Within ML-r2SCAN+rVV10, AsLaNbSe (R3m) is found to have a lowest bare plasma energy over all polarisations of 2.12 eV.
Within ML-r2SCAN+rVV10, P42/mnm MoO2(100) on Cmce BaSiN2(010) is found to have a shortest distance across the interface of 2.83 Å.
Fr4Bi2S5 (Pna21) was studied in ML-r2SCAN+rVV10, where its E equals 18.5 GPa.
Within ML-r2SCAN+U shifted to the HSE06 gap, Ag₂Hf₂O₉Sr₂V (P1) is found to have a reciprocal dispersive power of 23.7.
Within ML-r2SCAN, CoNb₁₂Si₃ (Pmmm) is found to have a second-order elastic constant C44 of 79.3 GPa.
Within ML-r2SCAN, Ga₃LaNi₅Zn₇ (R3m) is found to have an imaginary dielectric function ε2 (interband only) at 1.25 eV of 29.0.
Within ML-r2SCAN, Sn₂Ti₈V (Immm) is found to have a lowest-energy plasmon of 16.7 eV.
Al2Se5 (I4/m) was studied in ML-r2SCAN+rVV10, where its pressure derivative of the band gap equals 0 meV/GPa.